{"compound": "Sm3ThSe4", "space_group": "Cmmm", "method": "ML-r2SCAN+rVV10", "V/N [Å³/atom]": 25.4}
{"compound": "ZnSnO₃ (zinc metastannate)", "space_group": "No. 148", "method": "ML-r2SCANh", "V/N [Å³/atom]": 11.4}